| Compound | Space group | Functional | Refractive index anisotropy (Δn) |
|---|---|---|---|
| CdBaAsF | P4/nmm | ML-DFT-HSE06 | 0.581 |
| BaZn2Si2O7 | Cmcm | ML-DFT-r2SCAN | 0.033 |
| Cu2UO10As2 | C2/m | ML-DFT-HSE06 | 0.128 |
| MgSrBa2Sb2O | Immm | ML-r2SCAN and r2SCAN+rVV10 | 0.296 |
| Na2ZnSiO4 (sodium zinc orthosilicate) | Pc | ML-DFT-r2SCAN | 0.019 |
| Rb3SmBr6 | R-3 | ML-DFT-HSE06 | 0.008 |
| NbTbNaKO5 | P4/nmm | ML-DFT-HSE06 | 0.035 |
| CoNaRb2F6 | I4/mmm | ML-DFT-HSE06 | 0.010 |
| TiNa2Si6O15 | P-1 | ML-DFT-HSE06 | 0.038 |
| Sr2GeO4 (strontium orthogermanate) | I4/mmm | ML-r2SCAN0, of the electrons alone, at long wavelengths | 0.016 |
| TeS2F2 | P-1 | ML-r2SCAN and r2SCAN+rVV10 | 0.663 |
| ordered MgSnSb0.5P1.5 | C2 | ML-r2SCAN, of the electrons alone, at long wavelengths | 0.172 |
| AlBS3 | C2/m | ML-r2SCAN+rVV10 and PBEsol+U | 0.349 |
| Al5P3Se3 | Pmm2 | ML-r2SCANh, of the electrons alone, at long wavelengths | 0.029 |
| RbUO2(NO3)3 (rubidium uranyl nitrate) | R-3c | ML-DFT-r2SCAN | 0.137 |
| U(PO4)Br | Cmcm | ML-r2SCAN+U and HSE06 | 0.159 |
| As2SeS2 | P21/c | ML-r2SCAN and r2SCAN+rVV10 | 0.559 |
| GdTiAsO6 | P312 | ML-HSE06, on the structure from r2SCAN+U, of the electrons alone, at long wavelengths | 0.146 |
| Cd4HF7 | P-1 | ML-DFT-HSE06 | 0.035 |
| AlSc2FeCoO7 | P63mc | ML-DFT-HSE06 | 0.036 |
| PbCs3Cl5 | Pnma | ML-r2SCAN and r2SCAN+rVV10 | 0.024 |
| ordered Cs0.5K0.5OH | I4/mcm | ML-DFT-r2SCAN | 0.014 |
| Sr2B2Te5 | P1 | ML-DFT-HSE06 | 0.409 |